Approximate values from a learned model for real and hypothetical materials:

## YCuZn2Al in I-4m2
ML-DFT-r2SCAN results
mean sound velocity vm: 2.8 km s⁻¹